Calculated results with some random noise added

Compound & Space group & Case & Functional & Remark & Result \\
\hline
monoclinic HfO2 & - & Ta_Hf substitution beside S substituting for O & approximate HSE06 & the host may rearrange around S_O–Ta_Hf(+7); S_O–Ta_Hf(+7) may not be converged; the host may rearrange around S_O(+6); S_O(+6) may not be converged; a level of S_O–Ta_Hf may be missing & binding energy of the +7 complex -1.23 eV \\
alpha-Al2O3 & R-3c & single Ca atom replacing Al paired with the N_O substitutional defect at nearest-neighbour distance & approximate HSE06 & Ca_Al–N_O(+5) may not be converged; N_O(+4) may not be converged & equilibrium binding energy at the valence band's top 1.91 eV \\